β-BLi3N2, S_N center
functional: ML-r2SCAN with HSE06 band edges
remark: further charges may be stable
(0/+1) thermodynamic transition level above the valence band edge: 3.1 eV

Ba3CaV2O9 [P63/mmc]
functional: ML-hybrid DFT (HSE06)
E_form: -2.9 eV atom⁻¹